Please note that all values here are machine-learned estimates of the indicated method's results, not actual calculations or measurements. Some random noise has been added.

In the surrogate r2SCAN description of a substitutional N atom at the plane of contact between ScPd2Ga and Si(001) (remark: an idealized interface), the interface segregation energy is -2.7 eV.
For the Pd(111)/CrB-type VB(111) interface with 5.7 Zr atoms per square nanometre (remark: not checked against measurements), the surrogate r2SCAN work of separation is about 2.79 J/m².
Entry for the Pt interstitial in the interfacial region of NbRh3/Si(001) (remark: an idealized interface): surrogate r2SCAN energy of segregation (dopant at the optimal interface site minus dopant in the semiconductor) = about -2.0 eV.
We consider Sc substituting for Si next to one Bi atom in place of a host Si atom in silicon, for which the surrogate HSE06 neutral complex binding energy is 2.03 eV.
The surrogate r2SCAN value of the interfacial segregation energy (energy at the preferred interface site, taking the semiconductor interior as zero) for Al occupying one Ge site at the interface that Ge(001) forms with Sc (remark: an idealized interface) is about -0.59 eV.
At the surrogate r2SCAN level, the minimum segregation energy (interface minus semiconductor interior, at the most favourable site) for Zn substituting for Si at the interface that Si(110) forms with Cu (fcc) (remark: an idealized interface) is -1.99 eV.
[surrogate r2SCAN+rVV10] The work of separation (relaxed, with the impurity staying on whichever surface gives the lower energy) for the Rh(111)/Hf-ended SrHfO3(101) (orthorhombic perovskite structure) interface with P at an areal density of 6.0 nm^-2 (remark: this method failed a lab check: a work of adhesion's change between two substrates) is about 0.75 J/m2.
The interfacial segregation energy (energy at the preferred interface site, taking the semiconductor interior as zero) obtained with surrogate r2SCAN for interstitial H at the buried interface of Y2In-covered Si(111) (remark: an idealized interface) is about -0.9 eV.
System: the Sb(0001)/Nb-ended aluminium diboride-type NbB2(0001) boundary decorated with Cl at an areal density of 11.1 nm^-2 (remark: not checked against measurements); functional: surrogate r2SCAN; work of separation after relaxation: 0.11 J/m2.
In the surrogate r2SCAN description of As at a site normally held by Si at the boundary between Si(001) and a film of RuO2 (remark: an idealized interface), the bulk-to-interface transfer energy (dopant energy at the best interface site minus that in the semiconductor) is about -1.0 eV.
The table lists the surrogate r2SCAN interface segregation energy (referenced to the dopant inside the semiconductor, negative if the best interface site attracts it) for a single Zn interstitial at the interface of Si(001) with an overlayer of VN (remark: an idealized interface) as -1.28 eV.
The relaxed work of adhesion for the Rh(111)-on-orthorhombic perovskite-type LaScO3(001) interface carrying F at 7.5 atoms per nm² (remark: not checked against measurements), according to surrogate r2SCAN, is 1.90 J/m².
Note on an extra Li atom between lattice sites at the amorphous Sc0.9Hf0.1O1.55/Si(001) interface (remark: an idealized interface; a learned potential made the glass): segregation energy (minimum dopant energy over interface sites minus its energy within the semiconductor) with surrogate r2SCAN is -1.9 eV.
The value we adopt for the surrogate HSE06 defect-defect binding energy of the nearest-neighbour configuration of P on the Ti sublattice and a single Cr interstitial in TiO2 (I41/amd) (remark: all defects neutral) is 0.3 eV.
With the surrogate r2SCAN+rVV10 functional, the relaxed adhesion energy (work per area to split the interface, minimized over which surface keeps the impurity) for an overlayer of Rh(111) on MgO(110) (rock salt structure) with an amount of Zr equivalent to 1/3 ML at the buried interface (remark: this method failed a lab check: a work of adhesion's change between two substrates) works out to 2.9 J/m².
The surrogate HSE06 data give the defect-pair binding energy (all species neutral, positive for attraction) for an interstitial Nb atom with an extra Pd atom between lattice sites as its nearest neighbour in SnO as about 1.23 eV.
In the case of a pair of adjacent defects in rutile SnO2 comprising the Na interstitial and Cu on the Sn sublattice, the binding energy (drop in energy from two distant neutral defects to one neutral pair) from surrogate HSE06 is 2.6 eV.
